Neural-network predictions (not calculations)

We ran ML-r2SCAN on the interchange of one Si atom and one Pm atom in Pm2Si2O7 (C2/m, #12) (charge: 0) and found that its energy required to interchange two atoms on nearby lattice sites is 4.99 eV. When Si28As25Te43Se4 glass is calculated with ML-r²SCAN+D3 (remark: a learned potential made the glass), the formation energy per atom is 0.03 eV per atom. We ran ML-r2SCAN on amorphous Al70Sc20Ti5Y5 oxide (remark: a learned potential made the glass) and found that its estimated bandgap energy with band tails included is 3.49 eV. We ran ML-HSE06 on InAuCu2S4 (I-42m, #121) and found that its estimated energy gap is 0.00 eV.